Throughout this document, values are a machine-learned model's estimates of what the named functional would produce, not calculations or measurements. Some random noise has been added.

Note on α-germanium containing interstitial O attached to a cluster of two Zn substituted next to a vacancy: interstitial binding energy (relative to the existing neutral cluster and a distant neutral interstitial, positive if bound) with ML-predicted HSE06 hybrid DFT is 2.66 eV.
Note that the ML-predicted HSE06 hybrid DFT binding energy (positive if they attract) (between neutral defects) for the Fe-B pair (Fe_Ge–B_i) in Ge (germanium) is about 2.8 eV.
Using ML-predicted r2SCAN meta-GGA, we find that the segregation energy per dopant atom for one Sb atom in place of a host Si atom at the interface between a-Ga0.9Al0.1O1.5 and Si(100) (remark: an idealized interface; a learned potential made the glass) is -0.70 eV.
The entry for Y on Ge's site next to interstitial Hf in zinc-blende SiGe (F-43m, an ordered alloy) records the ML-predicted HSE06 hybrid DFT pairing energy for neutral defects (energy cost of separating the pair) as 2.7 eV.
Modelling the Hf_i defect where a-In0.8Nb0.2O1.7 meets Si(100) (remark: an idealized interface; a learned potential made the glass) with ML-predicted r2SCAN meta-GGA, one finds that the energy of segregation (dopant at the optimal interface site minus dopant in the semiconductor) is -6.40 eV.
For reference, the ML-predicted r2SCAN meta-GGA interfacial segregation energy for interstitial vanadium at the interface between ZrSi2 and SiGe(100) (remark: an idealized interface) is -2.33 eV.
System: substitutional As on the Ge site sitting between the Pd2Ge film and the Ge(111) surface (remark: an idealized interface); functional: ML-predicted r2SCAN meta-GGA; segregation energy per atom (most stable interface position minus a position inside the semiconductor): -1.55 eV.
The predicted binding energy (positive if they attract) (between neutral defects) for H on O's site next to Zr on Mg's site in MgO (Fm-3m), using ML-predicted HSE06 hybrid DFT, is 3.6 eV.
The table lists the ML-predicted HSE06 hybrid DFT trapping energy (energy released when the neutral cluster binds one more neutral interstitial) for a dopant-vacancy complex of composition Mg2V in diamond cubic Si (Fd-3m, no. 227) after capturing the Li_i defect as 1.14 eV.
The table lists the ML-predicted HSE06 hybrid DFT binding energy (positive if they attract) (between neutral defects) for the Ba–Cd complex (BaGa–CdGa) in beta-Ga2O3 as 0.57 eV.
Going by ML-predicted HSE06 hybrid DFT, the complex binding energy for neutral defects (energy cost of separating the pair) for Br at the O position complexed with a Zr interstitial defect in cubic In2O3 should be -1.1 eV.
The ML-predicted HSE06 hybrid DFT data give the binding energy (positive if they attract) (between neutral defects) for fluorine at the germanium position neighboring barium at the germanium position (FGe–BaGe) in zincblende SiGe (an ordered alloy) as about 2.5 eV.
The dopant segregation energy (positive if the dopant prefers the semiconductor interior to every interface site) obtained with ML-predicted r2SCAN meta-GGA for the Se-on-Si substitution at the interface that Si(111) forms with ScRu (remark: an idealized interface) is -1.8 eV.
For a system consisting of the palladium-sulfur pair (Pd_Ge–S_Ge) in α-Ge, the ML-predicted HSE06 hybrid DFT binding energy (positive if they attract) (between neutral defects) is 1.90 eV.
In the ML-predicted r2SCAN meta-GGA description of the Ag_i defect in the interfacial region of TaAl3/Si(100) (remark: an idealized interface), the interface segregation energy (referenced to the dopant inside the semiconductor, negative if the best interface site attracts it) is -1.04 eV.
Based on ML-predicted r2SCAN meta-GGA, the segregation energy (best interface site versus semiconductor bulk, negative values favour pile-up) for a single Hf interstitial located at the Si(111)/Ti3Rh5 boundary (remark: an idealized interface) is estimated at about -3.4 eV.
Question: For a B vacancy defect adjacent to Ga incorporated on the B sublattice in zinc blende boron arsenide, what is the binding energy (positive if they attract) (between neutral defects) in ML-predicted HSE06 hybrid DFT? Answer: 1.2 eV.
